Estimates, from a fitted model

Columns: ML-estimated hardness H [HV]; ML-estimated bulk modulus [GPa]; ML-estimated Young's modulus E [GPa]; ML-estimated heat of formation [eV/atom]
PbBi2Te2O2: 105 55 56 -0.76
LaZnSi2 (P-3m1, No. 164): 557 90 131 -0.59
Ti0.1Al0.9O: 1352 170 225 -2.9
In0.95Bi0.05: 53 41 23.1 -0.03
Li9Si4: 336 35 71 -0.25
Hf0.1Zr0.9C: 2559 220 401 -1.1
Ni0.1Pt2.9: 87 290 178 0.04
BLiRh3: 636 180 177 -0.31
Ti0.22V0.78C: 3518 270 471 -0.64
cesium selenide: 40.9 14 15.3 -1.3
Ru0.92Ni0.08B2: 1758 290 359 -0.29
Nd26Fe8Sb9: 358 52 66 -0.62
Ta0.2Nb0.8C: 1731 310 482 -0.73
Co7P2H8O16: 502 80 94 -1.5
Ba3MgTiNb4O16: 706 120 160 -3.2
Fe2B3: 1653 250 359 -0.27